Surrogate-model predictions

Tl(101̄0) (P6₃/mmc)/LaGa₂(0001) (P6/mmm) interface by ML-r2SCAN+rVV10 => ideal work of separation 1.61 J/m²
monoclinic tungsten trioxide-type WO₃(001) covered by TiN(001) by ML-r2SCAN+rVV10 (remark: this method failed a lab check: a work of adhesion's change between two substrates) => ideal work of separation 1.29 J/m²
Ni₃Se₂(101̄1) (R32)/Gd₃BiO₃(100) (C2/m) interface by ML-r2SCAN+rVV10 (remark: this method failed a lab check: work of separation) => ideal work of separation 1.05 J/m²
HfMo₂(111) (Fd3̄m)/La₂O₃(0001) (P3̄m1) interface by ML-r2SCAN+rVV10 (remark: this method failed a lab check: work of separation) => ideal work of separation 1.88 J/m²
Nb₅Se₄(110) (I4/m)/BaMg₂P₂(101̄1) (P3̄m1) interface by ML-r2SCAN+rVV10 (remark: this method failed a lab check: work of separation) => ideal work of separation 0.81 J/m²
YNi₂(100) (Fd3̄m)/ZrO₂(110) (Fm3̄m) interface by ML-r2SCAN+rVV10 (remark: this method failed a lab check: work of separation) => ideal work of separation 2.02 J/m²
PtTe₂(0001) (P3̄m1)/CdAs₂O₆(101̄0) (P3̄1m) interface by ML-r2SCAN+rVV10 (remark: this method failed a lab check: work of separation) => ideal work of separation 0.6 J/m²
Be(0001) on TaB(111) (CrB structure) by ML-r2SCAN+rVV10 (remark: this method has passed no lab check, and failed one on pairs that react) => ideal work of separation 3.66 J/m²